# Estimates from a network trained on simulations for possibly hypothetical materials (not calculations)

ML-r2SCAN+rVV10 run on Pm-3n Nb3Pt(100) on C2/m AlNbO4(001) (remark: this method failed a lab check) finished: ideal work of separation (W_sep) = 1.76 J/m^2
ML-r2SCAN run on CuAlO2 (P63/mmc) finished: optical permittivity ε_opt = 5.15
ML-r2SCAN+rVV10 run on glassy B₄₄C₂₆N₃₀ (density 3.429 g/cm³) (remark: a learned potential made the glass) finished: formation energy = -0.19 eV per atom
ML-RPBE run on Ba5BiPo4O15 (C2/m), (001) surface finished: DFT-RPBE adsorption energy E_ads of N = 2.14 eV
ML-r2SCAN+rVV10 run on interface between Bi(0001) and Ta₂Si(101) (remark: this method failed a lab check) finished: separation work = 1.66 J/m^2
ML-HSE06 run on InVO4 (Pnna), (100) surface, from the bulk band edges finished: ionization potential = 9.02 eV
ML-r2SCAN run on orthorhombic Ir₇Ru₅ (Cmmm, orthorhombic), (201) surface finished: *OH adsorption energy ΔE from r2SCAN = -0.11 eV
ML-r2SCAN run on monoclinic Ir₂Ru₃La₈ (C2/m, monoclinic) finished: bulk modulus B0 = 44.5 GPa
ML-r2SCAN run on orthorhombic PbP₂Se₆ (Fdd2, orthorhombic) finished: electronic contribution to the dielectric constant from r2SCAN = 6.84
ML-r2SCAN+rVV10 run on trigonal Ga₃InSe₅ (P3m1, trigonal), T = 300 K finished: isotopically pure κph = 5.2 W/mK
ML-DD-RSH-CAM run on monoclinic AlTlSiO₄ (P2₁/c, monoclinic), Siᵢ center (remark: further charges may be stable) finished: (0/+) defect level above the top of the valence band = 4.57 eV
ML-r2SCAN+U and HSE06 run on monoclinic Mn₂SrF₆ (C2/m, monoclinic) finished: optical permittivity ε_opt = 2.08